Machine-learning estimates, not calculations

- Zr (0001) bonded to Ti-terminated Ti₂AlN (0001): ML-r²SCAN+rVV10 (remark: this method has passed no lab check, and failed one on pairs that react) W_sep 4.1 J/m²
- Co (0001) bonded to PdSi (011): ML-r²SCAN+rVV10 (remark: this method has passed no lab check, and failed one on pairs that react) W_sep 3.3 J/m²
- Pmmn CuTe(001) on Cmcm CaTi2O4(010): ML-r²SCAN+rVV10 W_sep 0.9 J/m²
- P63/mmc TiSe(10-10) on F-43m CuCl(110): ML-r²SCAN+rVV10 (remark: this method failed a lab check: work of separation) W_sep 0.2 J/m²
- DyH₂ (110) with a Ni₃Sn₄ (001) overlayer: ML-r²SCAN+rVV10 W_sep 1.6 J/m²
- CuPd (110) bonded to β-gallia-structured Al₂O₃ (100): ML-r²SCAN+rVV10 (remark: this method failed a lab check: a work of adhesion's change between two substrates) W_sep 0.8 J/m²
- tetragonal BaTiO₃ (100) with a MnPt (101) overlayer: ML-r²SCAN+rVV10 (remark: this method failed a lab check: work of separation) W_sep 1.6 J/m²
- Im-3m V(100) on P-3m1 PdTe2(0001): ML-r²SCAN+rVV10 W_sep 2.6 J/m²
- HoMg (110) with a TaN (101̄1) [P6̄2m] overlayer: ML-r²SCAN+rVV10 W_sep 3.1 J/m²
- P6/mmm NdGa2(10-11) on I4/mmm TiAl3(112): ML-r²SCAN+rVV10 W_sep 2.3 J/m²
- P4/nmm WO3(001) on R-3m Bi2Te3(0001): ML-r²SCAN+rVV10 W_sep 0.2 J/m²
- Sr₂Si (100) with a NiS (112̄0) overlayer: ML-r²SCAN+rVV10 (remark: this method failed a lab check: work of separation) W_sep 2 J/m²
- Sr₂Sn (101) with a TaRu (110) overlayer: ML-r²SCAN+rVV10 (remark: this method failed a lab check: work of separation) W_sep 2.3 J/m²
- LaRu₂ (100) with a NbTe₂ (201̄) overlayer: ML-r²SCAN+rVV10 W_sep 1.7 J/m²
- Ir (001) bonded to MoB₂ (011̄2): ML-r²SCAN+rVV10 (remark: this method has passed no lab check, and failed one on pairs that react) W_sep 5 J/m²
- NaLuS₂ (0001) with a V₂GaC (0001) overlayer: ML-r²SCAN+rVV10 (remark: this method failed a lab check: work of separation) W_sep 0.6 J/m²
- hexagonal GaN (112̄0) with a Bi₂SiO₅ (100) overlayer: ML-r²SCAN+rVV10 W_sep 2.7 J/m²
- hexagonal GaN (0001)A with a Ni₃Sn₄ (100) overlayer: ML-r²SCAN+rVV10 (remark: this method failed a lab check: work of separation) W_sep 2.1 J/m²
- SrS₂ (112) with a TeO₃ (112̄0) overlayer: ML-r²SCAN+rVV10 W_sep 2 J/m²
- AgTcO₄ (001) with a HoS (100) overlayer: ML-r²SCAN+rVV10 (remark: this method failed a lab check: work of separation) W_sep 2.2 J/m²
- Pm-3m BaMoO3(100) on I4/mmm La2O2Te(102): ML-r²SCAN+rVV10 (remark: this method failed a lab check: work of separation) W_sep 1.7 J/m²
- Sr(001) on Al2O3(11−20) (corundum structure): ML-r²SCAN+rVV10 (remark: this method failed a lab check: a work of adhesion's change between two substrates) W_sep 1.3 J/m²
- Ca (111) bonded to RuO₂ (101): ML-r²SCAN+rVV10 (remark: this method has passed no lab check, and failed one on pairs that react) W_sep 3.4 J/m²
- Nb₃Sn (110) with a Cu₃Au (110) overlayer: ML-r²SCAN+rVV10 W_sep 4 J/m²